{"formula": "Zr3BN5", "sg": "P21/m", "case": "at a temperature of 300 K", "xc": "ML-r2SCAN", "lattice thermal conductivity κ_pure of isotopically pure material [W/(m·K)]": 6}
{"formula": "Zr3W on amorphous Al2O3 with 7 O/nm² between them", "xc": "ML-r2SCAN", "remark": "a learned potential made the glass", "rigid work of separation [J m-2]": 2.5}
{"formula": "WSn2", "sg": "I4/mmm", "case": "Sn and W on each other's sites, charge: 0", "xc": "ML-r2SCAN", "swap energy ΔE_swap for two nearby atoms [eV]": 3.1}
{"formula": "Ca5Si29PC3", "sg": "I4/mmm", "xc": "ML-r2SCAN", "shear modulus [GPa]": 59}
{"formula": "LaMgPO(01-2) surface", "sg": "P-1", "xc": "ML-r2SCAN+rVV10", "VBM depth below vacuum [eV]": 4.1}
{"formula": "Al2O3 with a Sc metal gate", "xc": "ML-r2SCAN", "remark": "a learned potential made the glass; this method failed a lab check", "effective work function [eV]": 3.4}
{"formula": "Tl2AlSO4F3(100) surface", "sg": "P-1", "xc": "ML-r2SCAN+rVV10", "VBM depth below vacuum [eV]": 6.6}
{"formula": "Bi0.5La0.5ScO3/LaSc0.5Al0.5O3 on Sr0.5Pb0.5Hf0.25Ti0.75O3(001)", "xc": "an ML model of a dielectric-dependent hybrid with spin–orbit coupling", "remark": "this method failed a lab check", "valence band step from the second layer to the first layer [eV]": 0.9}